At the ML-r2SCAN+U level, a neutral barium monovacancy (V<sub>Ba</sub>) in barium magnesium tungstate (space group Fm-3m) (Ba-rich) shows a defect formation energy of 10.13 eV. At the ML-DFT (r2SCAN) level, a single aluminum impurity atom in vanadium (space group Pm-3n) shows a solution energy relative to the elemental solute of -0.69 eV. At the ML-DFT (r2SCAN) level, the (010) surface of Bi3NO7 (space group C2221) shows a valence band maximum below the vacuum level of 5.64 eV. At the ML-RPBE level, Ga<sub>4</sub>Ti<sub>3</sub>(10-11) (space group R-3) shows a RPBE ΔE<sub>ads</sub>(*H) of -0.41 eV. According to ML-r2SCAN+rVV10 with HSE06 band edges, La on Sr's site in SrCa2Se3 (space group P-3m1) (remark: further charges may be stable) has a charge-state transition level (0/+) referenced to the VBM of 2.89 eV. According to ML-r2SCAN+rVV10, a-Zr<sub>10</sub>Se<sub>47</sub>As<sub>43</sub> (remark: a learned potential made the glass) has a material density of 4.58 g cm⁻³. At the ML-hybrid DFT (HSE06) level, BO<sub>6</sub>SbTe (space group P31c) shows an ε<sub>inf</sub> of 3.70. At the ML-r2SCAN+rVV10 level, bcc W (100) grown on tetragonal Cu<sub>2</sub>ZnSiTe<sub>4</sub> (001) (remark: this method failed a lab check) shows an ideal work of separation of 2.88 J m⁻². At the ML-r2SCAN+rVV10 level, amorphous 46Ta<sub>2</sub>O<sub>5</sub>-43.8ZnO-10.2CaO (mol%) (remark: a learned potential made the glass) shows a Young's modulus of 92 GPa. At the ML-r2SCAN+rVV10 level, Pt(111) on N-ended TaN(11−21) (ε-TaN structure) (remark: this method failed a lab check) shows an ideal work of separation of 3.32 J m⁻². According to ML-DFT (r2SCAN), CeO<sub>48</sub>PdSn<sub>16</sub>Zr<sub>6</sub>(01-11) (space group P3) has a surface energy of 1.34 J m⁻². According to ML-DFT (r2SCAN), the amorphous Al<sub>2</sub>O<sub>3</sub>/crystalline ZrWC<sub>2</sub> interface (remark: a learned potential made the glass) has an unrelaxed work of separation of 1.43 J m⁻². According to ML-DFT (r2SCAN), a NbAl<sub>3</sub>/Cd<sub>2</sub>SeTe (001) Schottky junction has an energy per unit interface area of 1.10 J m⁻². At the ML-DFT (r2SCAN) level, a single antimony impurity atom in fcc rhodium shows a solution energy relative to the elemental solute of -0.50 eV. At the ML-r2SCAN+rVV10 level, chalcopyrite MgGeAs<sub>2</sub> (001) grown on tetragonal Bi<sub>2</sub>O<sub>2</sub>Te (103) (remark: this method failed a lab check) shows an ideal work of separation of 1.10 J m⁻². At the ML-DFT (r2SCAN) level, the (01-11) surface of K2NaCl3 (space group P-3m1) shows a valence band maximum below the vacuum level of 6.42 eV.